Estimates for ideal, clean interfaces

{"formula": "film of Ta2B(001) (I4/mcm) on PbS(110) (Fm-3m)", "xc": "ML-predicted r2SCAN+rVV10", "remark": "this method failed a lab check: work of separation", "interface separation energy [J m-2]": 2.53}
{"formula": "film of ZrB12(100) (Fm-3m) on MnAs(10-10) (P6_3/mmc)", "xc": "ML-predicted r2SCAN+rVV10", "interface separation energy [J m-2]": 1.89}
{"formula": "film of MgF2(100) (P4_2/mnm) on CaS(100) (Fm-3m)", "xc": "ML-predicted r2SCAN+rVV10", "interface separation energy [J m-2]": 0.4}
{"formula": "R-3c Zr3O(10-11) on I4mm BaSrTi2O6(110) [perovskite (100)]", "xc": "ML-predicted r2SCAN+rVV10", "remark": "this method failed a lab check: work of separation", "interface separation energy [J m-2]": 2.69}
{"formula": "film of CaAg(111) (Cmcm) on Th(100) (Fm-3m)", "xc": "ML-predicted r2SCAN+rVV10", "interface separation energy [J m-2]": 1.41}
{"formula": "Ce(001)/OsO2(110) interface", "xc": "ML-predicted r2SCAN+rVV10", "remark": "this method has passed no lab check, and failed one on pairs that react", "work of interfacial separation per unit area [J m-2]": 5.34}
{"formula": "film of CuS(0001) (P6_3/mmc) on NaScO2(0001) (R-3m)", "xc": "ML-predicted r2SCAN+rVV10", "remark": "this method failed a lab check: work of separation", "interface separation energy [J m-2]": 0.74}
{"formula": "film of SrHfO3(001) (Pnma) on BeS(110) (F-43m)", "xc": "ML-predicted r2SCAN+rVV10", "interface separation energy [J m-2]": 1.84}
{"formula": "film of Zr3Te(110) (I-4) on Mo3Si(110) (Pm-3n)", "xc": "ML-predicted r2SCAN+rVV10", "interface separation energy [J m-2]": 4.65}
{"formula": "film of PdGe(111) (Pnma) on MgB2(10-11) (P6/mmm)", "xc": "ML-predicted r2SCAN+rVV10", "interface separation energy [J m-2]": 2.19}
{"formula": "film of Si3Ge(112) (P-4m2) [diamond structure (110)] on GdGaO3(100) (Pnma)", "xc": "ML-predicted r2SCAN+rVV10", "interface separation energy [J m-2]": 1.99}
{"formula": "film of LaGa2(10-11) (P6/mmm) on ZrN(100) (Fm-3m)", "xc": "ML-predicted r2SCAN+rVV10", "interface separation energy [J m-2]": 1.47}